Source of all values: a machine-learned model estimating the named method's output, not calculations or measurements. Some random noise has been added.

Density functional theory with surrogate r2SCAN puts the relaxed adhesion energy (work per area to split the interface, minimized over which surface keeps the impurity) for the Au(001)/V-ended aluminium diboride-type VB2(0001) boundary decorated with Cl at a coverage of 2/3 ML (remark: not checked against measurements) at 0.3 J/m².
Based on surrogate r2SCAN+rVV10, the interfacial work of separation (both surfaces relaxed, impurity retained by the one that binds it more strongly) for the Au(111)/Nb-ended aluminium diboride-type NbB2(0001) stack with C at a dose of 1.3e15 cm^-2 between the layers (remark: this method has passed no lab check, and failed one on pairs that react) is estimated at about 1.25 J/m2.
The work of adhesion (energy per area to part the interface into relaxed surfaces, leaving the impurity where the energy is lower) obtained with surrogate r2SCAN for TiSi(001) (FeB structure) covered first with F at an areal density of 6.4 nm^-2 and then with Au(111) (remark: not checked against measurements) is 0.71 J/m².
For Ru(0001) on fluorite-type CaF2(111) with B at a coverage of 1/2 ML between them (remark: this method failed a lab check: a work of adhesion's change between two substrates), we find the surrogate r2SCAN+rVV10 relaxed separation work (lower of the values for leaving the impurity on the film or on the substrate) to be 0.7 J/m2.
[surrogate HSE06] The pair binding energy for the nearest-neighbour configuration of Co on the Ge sublattice and a single vanadium interstitial in SiGe, ordered as zinc blende (the real alloy is random) (remark: all defects neutral) is 2.34 eV.
The surrogate r2SCAN number for the solute segregation energy (energy with the dopant at its preferred interface site less that with it in the semiconductor) of B substituting for Si at the buried interface of Gd5Si3-covered Si(111) (remark: an idealized interface) is -0.28 eV.
Note that the surrogate HSE06 cluster binding energy (isolated neutral vacancy and dopants minus the neutral cluster) for a vacant site bordered by three In and one Zn in substitutional positions in silicon is about 7.0 eV.
For a system consisting of the Os(0001)/caesium chloride-type RuSi(110) interface after the addition of C at 0.77 monolayer coverage (remark: this method has passed no lab check, and failed one on pairs that react), the surrogate r2SCAN+rVV10 work of separation (relaxed, with the impurity staying on whichever surface gives the lower energy) is 3.56 J/m2.
Using surrogate HSE06, we find that the pairing energy (isolated neutral defects minus neutral pair, positive if bound) for O at an interstitial site next to the Au_i defect in Sc2O3 is about 1.8 eV.
The surrogate HSE06 functional places the binding energy for a complex of one C atom in place of a host O atom and a single Fe interstitial at nearest-neighbour separation in SnO (P4/nmm) (remark: all defects neutral) at 1.65 eV.
This section concerns Ni(111) on Ta-ended TaN(0001) (tungsten carbide structure) with 3.0 atoms/nm² of Al between them (remark: this method has passed no lab check, and failed one on pairs that react), whose work of separation after relaxation in surrogate r2SCAN+rVV10 is about 5.02 J/m².
In the surrogate HSE06 description of the Sn_Zn substitutional defect and the O interstitial side by side in ZnO, the neutral-pair binding energy (positive when the pair is more stable than its separate neutral parts) is 2.62 eV.
For substitutional B in the interfacial region of ScIr/SiGe(110) (remark: an idealized interface), the segregation energy (best interface site versus semiconductor bulk, negative values favour pile-up) expected from surrogate r2SCAN is -0.11 eV.
What does surrogate r2SCAN give for the dopant segregation energy (positive if the dopant prefers the semiconductor interior to every interface site) of the CoAl (CsCl type)/Si(001) interface with Sc at an interstitial site (remark: an idealized interface)? about -3.16 eV.
The surrogate HSE06 number for the pair stabilization energy (energy saved by combining two neutral defects into a neutral complex) of a single Mo interstitial and Ti at an interstitial site in adjacent positions in the WSe2 (P63/mmc) lattice is 2.9 eV.
